Estimated by a model fitted to DFT

4H-silicon carbide, complex formed by a Cl-on-Si substitution and Cu at an interstitial site by surrogate HSE06 => E_bind ((Cl(Si)–Cu(i))^{2+} from Cl(Si)^{+} + Cu(i)^{+}, > 0 is attractive) 0.56 eV
α-quartz silica, complex formed by an O monovacancy and Cu at an interstitial site by surrogate HSE06 => E_bind ((V(O)–Cu(i))^{3+} from V(O)^{2+} + Cu(i)^{+}, > 0 is attractive) -1.45 eV
IGZO (P2/m), complex formed by an Al-on-Zn substitution and a Zn antisite on the Ga site, ordered alloy by surrogate HSE06 => E_bind (neutral defects, > 0 is attractive) 2.81 eV
gallium nitride, complex formed by a Hf-on-Ga substitution and a Li-on-Ga substitution by ML-HSE06 => E_bind ((Hf(Ga)–Li(Ga))^{0} from Hf(Ga)^{+} + Li(Ga)^{-}, > 0 is attractive) 0.75 eV
wurtzite AlN (P63mc), B on Al's site next to Fe on Al's site by surrogate HSE06 => E_bind (neutral defects, > 0 is attractive) 0.15 eV
zinc oxide, complex formed by a B-on-Zn substitution and a Zn monovacancy by ML-predicted HSE06 => E_bind ((B(Zn)–V(Zn))^{0} from B(Zn)^{+} + V(Zn)^{-}, > 0 is attractive) 1.09 eV
monoclinic HfO2 (P21/c), P on Hf's site next to interstitial Ni by ML-predicted HSE06 => E_bind ((P(Hf)–Ni(i))^{3+} from P(Hf)^{+} + Ni(i)^{2+}, > 0 is attractive) 0.61 eV
magnesium oxide, complex formed by a Mg monovacancy and a Mg monovacancy by surrogate HSE06 => E_bind ((V(Mg)–V(Mg))^{0} from V(Mg)^{0} + V(Mg)^{0}, > 0 is attractive) 1.71 eV
bixbyite indium oxide (Ia-3), complex formed by a B-on-In substitution and a Cd-on-In substitution by surrogate HSE06 => E_bind (Fermi energy at the conduction band edge, > 0 is attractive) 0.18 eV
α-alumina, complex formed by a S-on-O substitution and a Si-on-Al substitution by ML-estimated HSE06 => E_bind (Fermi energy at the conduction band edge, > 0 is attractive) 1.15 eV
β-Si3N4 (P63/m), Na on Si's site next to interstitial O by surrogate HSE06 => E_bind (Fermi energy at the conduction band edge, > 0 is attractive) -1.67 eV
2H-tungsten diselenide (P6_3/mmc), complex formed by a Lu-on-W substitution and N at an interstitial site by estimated HSE06 => E_bind (neutral defects, > 0 is attractive) 1.99 eV
rutile tin dioxide, complex formed by an As-on-O substitution and a Zr-on-Sn substitution by surrogate HSE06 => E_bind (neutral defects, > 0 is attractive) 0.07 eV
monoclinic gallium oxide, complex formed by an As-on-O substitution and a N-on-O substitution by ML-predicted HSE06 => E_bind ((As(O)–N(O))^{4+} from As(O)^{3+} + N(O)^{+}, > 0 is attractive) 1.86 eV
zinc selenide, complex formed by H at an interstitial site and Na at an interstitial site by surrogate HSE06 => E_bind (neutral defects, > 0 is attractive) 1.98 eV
silicon, complex formed by substitutional Bi and substitutional Hf by ML-predicted HSE06 => E_bind (Fermi energy at mid-gap, > 0 is attractive) 0.13 eV
2H-tungsten disulfide (P6_3/mmc), complex formed by a Ga-on-W substitution and a Nb-on-W substitution by ML-HSE06 => E_bind ((Ga(W)–Nb(W))^{0} from Ga(W)^{0} + Nb(W)^{-} + h⁺, > 0 is attractive) 0.13 eV
A-type lanthanum oxide, complex formed by Mn at an interstitial site and interstitial O by estimated HSE06 => E_bind ((Mn(i)–O(i))^{2-} from Mn(i)^{0} + O(i)^{2-}, > 0 is attractive) 0.37 eV
α-tin monoxide (P4/nmm), complex formed by a C-on-O substitution and a Na-on-Sn substitution by surrogate HSE06 => E_bind ((C(O)–Na(Sn))^{3+} from C(O)^{4+} + Na(Sn)^{-}, > 0 is attractive) 1.66 eV
h-BN (P63/mmc), interstitial Mn next to interstitial Ni by estimated HSE06 => E_bind ((Mn(i)–Ni(i))^{3+} from Mn(i)^{2+} + Ni(i)^{+}, > 0 is attractive) -1.21 eV
gallium arsenide, complex formed by C at an interstitial site and Co at an interstitial site by ML-estimated HSE06 => E_bind ((C(i)–Co(i))^{+} from C(i)^{0} + Co(i)^{+}, > 0 is attractive) 0.57 eV
carbon (Fd-3m), complex formed by substitutional Ge and N at an interstitial site by surrogate HSE06 => E_bind ((Ge(C)–N(i))^{-} from Ge(C)^{0} + N(i)^{-}, > 0 is attractive) 0.27 eV
monoclinic ZrO2 (P21/c), Ga on Zr's site next to interstitial O by estimated HSE06 => E_bind ((Ga(Zr)–O(i))^{2+} from Ga(Zr)^{0} + O(i)^{2+}, > 0 is attractive) 1.11 eV